These calculated values have been blurred a little, so none is exact

| formula | symmetry | case | theory | remark | result |
|---|---|---|---|---|---|
| bixbyite In2O3 | Ia-3 | Ti on the In sublattice with one Zn atom in place of a host In atom as its nearest neighbour | approximate HSE06 | the host may rearrange around Ti_In–Zn_In(+2); the host may rearrange around Zn_In(+1) | Fermi-level-dependent binding energy at the host's own trapped hole's level -0.05 eV |
| bixbyite Y2O3 | - | substitutional Zr on the Y site in the first coordination shell of Ge at a site normally held by Y | approximate HSE06 | - | binding energy (positive if they attract) (between neutral defects) 2.97 eV |
| Hf0.5Zr0.5O2 in hafnia's polar orthorhombic form, with Hf and Zr in alternate (001) planes | - | first-neighbour pair formed by a single C atom replacing O and one La atom in place of a host Zr atom | approximate HSE06 | the host may rearrange around C_O–La_Zr(+3); the host may rearrange around C_O(+4) | complex binding energy, C_O(+4) + La_Zr(-1) → C_O–La_Zr(+3) 0.67 eV |
| monoclinic HfO2 | - | Ta_Hf substitution beside silicon at a hafnium site | approximate HSE06 | some electrons of Si_Hf–Ta_Hf(-3) may be the host's own; some electrons of Si_Hf(-2) may be the host's own | binding energy at E_F = the conduction band's bottom -0.22 eV |
| zinc-blende ZnSe | - | In-on-Zn substitution and the Se vacancy on neighbouring sites | approximate HSE06 | - | binding energy of the pair in charge state +3 -1.36 eV |
| h-BN | P63/mmc | complex of a H atom at an interstitial site and a H interstitial | approximate HSE06 | H_i–H_i(+2) is lower with its parts further apart | binding energy at E_F = the valence band's top -1.07 eV |
| zinc-blende InP | - | Cd occupying one In site adjacent to P occupying one In site | approximate HSE06 | - | neutral-state association energy 1.89 eV |
| wurtzite AlN | - | Be on the Al site paired with substitutional Ga on the Al sublattice | approximate HSE06 | - | neutral complex dissociation energy -0.03 eV |
| 4H-SiC | - | nearest-neighbor pair of an extra, interstitial fluorine atom and boron in place of one silicon atom | approximate HSE06 | B_Si–F_i can rearrange into a lower defect | binding energy associated with B_Si(-1) + F_i(+1) → B_Si–F_i(0) 1.86 eV |
| baddeleyite (ZrO2) | - | complex of a Hf_Zr substitution and a F_i interstitial | approximate HSE06 | Hf_Zr–F_i can rearrange into a lower defect; F_i can rearrange into a lower defect | energy released by the reaction Hf_Zr(0) + F_i(-1) → Hf_Zr–F_i(-1) -0.17 eV |
| β-Si3N4 | - | Al-on-Si substitution with one C atom in place of a host N atom as its nearest neighbour | approximate HSE06 | - | binding energy associated with Al_Si(-1) + C_N(0) → Al_Si–C_N(-1) -0.93 eV |
| CuAu-I ordered InGaAs2 | P-4m2 | Be_Ga substitution paired with a H interstitial, an ordered alloy | approximate HSE06 | - | neutral-state association energy 1.01 eV |
| 2H-WSe2 | P63/mmc | Mo_W-P_Se pair | approximate HSE06 | - | equilibrium binding energy at the conduction band's bottom -0.06 eV |
| HfSiO4 | I41/amd | complex of F in place of one O atom and Y at a Hf site | approximate HSE06 | - | binding energy when E_F lies at the valence band's top 0.09 eV |
| zinc-blende AlAs | - | vacant aluminum site next to a vacant arsenic site | approximate HSE06 | v_Al can rearrange into a lower defect | binding energy of the pair in charge state +2 2.2 eV |
| rock-salt MgO | - | single Li atom replacing Mg directly beside H at an interstitial site | approximate HSE06 | - | pair binding energy (Li_Mg(-1) + H_i(-1) → Li_Mg–H_i(-2)) 0 eV |
| rhombohedral LaAlO3 | - | Sr on the La sublattice and F substituting for O on neighbouring sites | approximate HSE06 | - | binding energy (positive if they attract) (between neutral defects) 4.86 eV |
| low quartz (SiO2) | - | C at an O site next to a K atom at an interstitial site | approximate HSE06 | - | energy gain upon C_O(-1) + K_i(+1) → C_O–K_i(0) 1.82 eV |
| α-Al2O3 | - | 1NN complex of the Ga_Al substitutional defect with one Zn atom in place of a host Al atom | approximate HSE06 | - | neutral binding energy -0.91 eV |
| tetragonal SrTiO3 | - | vacancy of Sr next to a vacancy of Sr | approximate HSE06 | sensitive to the host's soft mode; the perfect host can distort, which the reference lacks; the host may rearrange around v_Sr–v_Sr(0); the host may rearrange around v_Sr(0) | binding energy for v_Sr(0) + v_Sr(0) → v_Sr–v_Sr(0) 0.79 eV |
| β-Ga2O3 | - | Fe-on-Ga substitution and the Li_Ga substitutional defect side by side | approximate HSE06 | - | binding energy of the +2 complex -0.15 eV |
| diamond-cubic Ge | Fd-3m | Al on Ge's site next to interstitial Li | approximate HSE06 | - | defect-pair binding energy for Al_Ge(-1) + Li_i(+1) → Al_Ge–Li_i(0) 0.27 eV |
| zinc-blende GaAs | - | Sn_Ga substitutional defect with N at a site normally held by As as its nearest neighbour | approximate HSE06 | - | binding energy (positive if they attract) (Fermi level at the valence band's top) 0.33 eV |
| InGaZnO4 | P2/m | nearest-neighbour pair of Mg substituting for Zn and the N_O substitutional defect, an ordered alloy | approximate HSE06 | - | binding energy associated with Mg_Zn(0) + N_O(-1) → Mg_Zn–N_O(-1) 0.1 eV |